# Approximate values from a learned model for real and hypothetical materials (not first-principles results)

Task: estimate the ML-r2SCAN result for Co$_{10}$Ge$_9$Mn$_5$ (C2/c, monoclinic).
Answer: estimated energy gap 0.00 eV

Q: What does ML-PBEsol give for C$_3$NS$_4$Y$_8$ (R$\bar{3}$m, rhombohedral)?
A: The estimated energy gap is 0.00 eV.

Q: What does ML-r²SCAN+rVV10 give for RbLaSe$_2$ (0001) (R$\bar{3}$m) covered by LaAlO$_3$ (110) (Pm$\bar{3}$m) (remark: this method failed a lab check)?
A: The interfacial work of separation is 0.24 J/m².

Q: What does ML-r2SCAN give for a pair of F_Zn and Zn_F antisite defects in BCrF$_9$MgZn (I$\bar{4}$m2, tetragonal) (charge: 0)?
A: The E$_f$ (close antisite pair) is 2.88 eV.

Q: What does ML-r2SCAN give for NbNiPtSb (Pmmm, orthorhombic)?
A: The formation energy from the elements is -0.31 eV/atom.

Task: estimate the ML-r2SCAN result for a dilute Rh impurity in beta-Ca.
Answer: dissolution energy from the elemental solute -0.28 eV

Q: What does ML-r²SCAN+rVV10 give for the (100) surface of RuIrTaSe6 (Pmn21)?
A: The ionization potential (IP) is 5.24 eV.

Task: estimate the ML-r²SCAN+rVV10 result for Cu$_2$P$_{15}$Rb$_2$S$_4$ (Pbam, orthorhombic).
Answer: estimated energy gap 0.81 eV

Q: What does ML-r²SCANh give for CaHgP$_4$Si$_2$ (I$\bar{4}$, tetragonal)?
A: The ε(0) is 16.2.

Q: What does ML-r²SCAN+rVV10 give for BaScO2 (P3m1)?
A: The estimated energy gap is 0.00 eV.

Task: estimate the ML model of the study of a defect (r²SCAN+rVV10, against HSE06's band edges, with one trapped carrier's self-interaction removed) result for sulfur incorporated on the fluorine sublattice in Ag$_2$F$_6$Th (P$\bar{6}$2m, hexagonal) (remark: further charges may be stable).
Answer: E$_{form}$ (mid-gap Fermi level, growth conditions favoring the defect) 3.28 eV

Q: What does ML-HSE06 give for Fe$_2$Si$_4$W$_3$Zr$_{15}$ (Pnma, orthorhombic)?
A: The estimated energy gap is 0.00 eV.

Task: estimate the ML-r2SCAN result for IrSbTe (100) (P2$_1$3, cubic).
Answer: ionization potential (IP) 5.01 eV

Q: What does ML-HSE06 on a learned potential's paths give for tin vacancy diffusion in O$_6$Sn$_2$TiZr (I4mm, tetragonal) (ion charge: 2, path: the easiest)?
A: The diffusion barrier is 1.63 eV.

Task: estimate the ML-r²SCAN+rVV10 with HSE06 band edges result for a film of SiGe (110) (F$\bar{4}$3m) on Sb$_2$TeSe$_2$ (0001) (R3m).
Answer: valence band discontinuity ΔE$_v$ (positive if higher in SiGe) 0.38 eV

Task: estimate the ML-DD-RSH-CAM result for a tellurium vacancy defect in CsSSbTe$_2$ (Pnma, orthorhombic) (remark: further charges may be stable).
Answer: charge-state transition level (+1/0) referenced to the VBM 0.62 eV